| Crystal | Symmetry | System | Functional | Formation energy [eV] |
|---|---|---|---|---|
| monoclinic Ni2CdGeTeSe3 | Cm, No. 8 | neutral vacant Ni site (VNi), Ni-rich | ML-r2SCAN | 0.4 |
| tetragonal Sn4S5 | I4/m, No. 87 | neutral vacant S site (VS), S-rich | ML-r2SCAN | 1.1 |
| tetragonal CsNaF2 | P4/nmm, No. 129 | neutral vacant Na site (VNa), Na-rich | ML-r2SCAN+rVV10 | 6.3 |
| tetragonal Y4MgFe5 | P4/mmm, No. 123 | neutral vacant Y site (VY), Y-rich | ML-r2SCAN | 1.9 |
| monoclinic MgIn2Ga | P21/m, No. 11 | neutral vacant In site (VIn), In-rich | ML-r2SCAN | 0.3 |
| CsMgAlF6 | Imma | neutral Al vacancy, Al-rich | ML-r2SCAN | 16.3 |
| B2SeTe2 | I41md | neutral Te vacancy, Te-rich | ML-r2SCAN | 2.4 |
| Cr4AlC6 | Cmmm | neutral Cr vacancy, Cr-rich | ML-r2SCAN | 2.6 |
| BaMoNbS6 | P-31c | neutral S vacancy, S-rich | ML-r2SCAN | 0.8 |
| Na2Li2HfSe4 | P1 | neutral Se vacancy, Se-rich | ML-r2SCAN+rVV10 | 4.3 |
| orthorhombic SrZr2Pt | Cmcm, No. 63 | neutral vacant Sr site (VSr), Sr-rich | ML-r2SCAN | 2.2 |
| monoclinic C2H6O6P2Pu | P21/c, No. 14 | neutral vacant O site (VO), O-rich | ML-r2SCAN | 3.9 |
| GeSe | R3m | neutral Ge vacancy, Ge-rich | ML-r2SCAN+rVV10 | 0.1 |
| monoclinic GaPdLiO6 | P21/m, No. 11 | neutral vacant O site (VO), O-rich | ML-r2SCAN | 0.0 |
| tetragonal WCo2Zn | I4/mmm, No. 139 | neutral vacant Co site (VCo), Co-rich | ML-r2SCAN | 1.5 |
| monoclinic Mg2Ag5B5 | C2/m, No. 12 | neutral vacant B site (VB), B-rich | ML-r2SCAN+rVV10 | 1.2 |
| tetragonal Co5Nb3 | P4/mmm, No. 123 | neutral vacant Nb site (VNb), Nb-rich | ML-r2SCAN | 2.3 |
| orthorhombic Sr4Co9Cu3O16 | Cmm2, No. 35 | neutral vacant Sr site (VSr), Sr-rich | ML-r2SCAN | 5.9 |
| monoclinic Hf2NiSn | P21/m, No. 11 | neutral vacant Sn site (VSn), Sn-rich | ML-r2SCAN | 3.3 |
| orthorhombic LaAuIn | Pnma, No. 62 | neutral vacant In site (VIn), In-rich | ML-r2SCAN | 1.7 |
| cubic In6Rh7Al16 | Fm-3m, No. 225 | neutral vacant Al site (VAl), Al-rich | ML-r2SCAN | 1.2 |
| orthorhombic AlTlRh2 | Cmcm, No. 63 | neutral vacant Al site (VAl), Al-rich | ML-r2SCAN | 2.9 |
| orthorhombic Zr4PtGa3 | Pmm2, No. 25 | neutral vacant Zr site (VZr), Zr-rich | ML-r2SCAN | 3.2 |
| monoclinic ZnBe4(CN2)5 | Cm, No. 8 | neutral vacant C site (VC), C-rich | ML-r2SCAN | 2.2 |